Predictions of a model fitted to DFT for real and hypothetical materials (not first-principles results)

Task: estimate the ML-r2SCAN result for orthorhombic Ca$_2$NiAl$_3$ (Fmmm).
Answer: absorption of a small sphere in water (700 to 1350 nm) 5.45 μm²/μm³

Task: estimate the ML-r2SCAN+rVV10 with HSE06 band edges result for P63/mmc MoSe2(0001) on F-43m GaP(110).
Answer: conduction offset (film less substrate) -0.40 eV

Task: estimate the ML-r2SCAN result for TaCrB (Pnma).
Answer: resistivity times mean free path along worst axis 20.5 ×10⁻¹⁶ Ω m²

Q: What does ML-r2SCAN give for trigonal Hf$_4$Mg$_4$NbV$_6$W (P3m1)?
A: The elastic constant (C13) is 61 GPa.

Task: estimate the ML-r2SCAN+rVV10 result for monoclinic ZnIrB$_4$C$_{16}$N$_{16}$ (C2/m).
Answer: transverse sound speed 1.86 km/s

Q: What does ML-r2SCAN+rVV10 give for KSb4O6I (P6/mmm)?
A: The estimated least direct gap is 3.11 eV.

Q: What does ML-r2SCAN give for orthorhombic Ga$_2$GeO$_5$(011) surface (Pnnm)?
A: The tensile surface stress averaged over directions is 0.06 N/m.

Q: What does ML-r2SCAN+rVV10 give for rhombohedral Hf$_3$SnS$_8$ (R$\bar{3}$m)?
A: The electron mass (in the ab plane) is 0.32 m_e.